Learned estimates of DFT results (not calculations).

| Formula | Functional | Estimated band gap with spin-orbit coupling [eV] |
|---|---|---|
| spiroffite-type Co2Te3O8 | ML-HSE06 hybrid DFT | 3.91 |